ML estimates for materials that may not exist

Within ML-r2SCAN, the (1 2 2) facet of Al$_5$Cu$_5$Th$_2$ [Pmmm] is found to have a r2SCAN E$_{ad}$(OH) of -2.05 eV.

The Ru–Sb exchange defect in Ru$_2$LaSb$_2$ [I4/mmm] (charge: 0) was studied in ML-r2SCAN, where its ΔE for site exchange of a nearby atom pair equals 3.13 eV.

Within ML-r2SCAN, a neutral indium vacancy in In$_5$Zr$_2$ [P4/mbm] (In-rich) is found to have a formation energy of 1.46 eV.

Within ML-r2SCAN+rVV10, P4/nmm AgLaOS(001) on Pnnm NiSb2(101) (remark: this method failed a lab check) is found to have a work of interfacial separation of 1.15 J m-2.

ScPdSb(100) grown on MoSe$_2$(0001) was studied in ML-r2SCAN+rVV10 with HSE06 band edges, where its valence band offset ΔE$_v$ (positive if lower in MoSe$_2$) equals 1.18 eV.

the HfGe$_2$(010)/CaPtO$_3$(011) contact was studied in ML-r2SCAN+rVV10 with HSE06 band edges (remark: this method failed a lab check), where its electron Schottky barrier equals 1.56 eV.

YScO$_3$(001) on CaMnO$_3$(100) was studied in ML-r2SCAN+rVV10 (remark: this method failed a lab check), where its work of interfacial separation equals 3.27 J m-2.

melt-quenched amorphous 29.9Sc$_2$O$_3$–32.5MgO–28.6SiO$_2$–9.1TiO$_2$ (mol%) was studied in an ML model of a learned potential, where its density equals 3.31 g/cm3.

Sn$_2$SiSe$_6$ [C2/c] was studied in ML-r2SCAN+rVV10, where its isotope-pure κ$_{ph}$ at T = 300 K, averaged over directions (BTE, r2SCAN) equals 0.55 W m-1 K-1.

The (210) surface of Cs2K4Zn2O5 [P42/mnm] (from the bulk band edges) was studied in ML-HSE06, where its IP equals 3.06 eV.

A lead-on-bismuth substitution in Bi$_3$LaSe$_6$ [P2$_1$/m] was studied in ML-HSE06 (remark: further charges may be stable), where its E(0/−) - E$_{VBM}$ equals 0.10 eV.

Ca3Mn3Cu2GeO14 [R3] was studied in ML-r2SCAN, where its hole effective mass m$_p$* equals 6.8 mₑ.